{"formula": "Pb3S2Br2(131)", "sg": "C2/m", "case": "from the bulk band edges", "xc": "ML-HSE06", "ionization potential (IP) [eV]": 5.7}
{"formula": "EuGeP2O8(100)", "sg": "C2/m", "case": "from the bulk band edges", "xc": "ML-r²SCAN", "ionization potential (IP) [eV]": 4.6}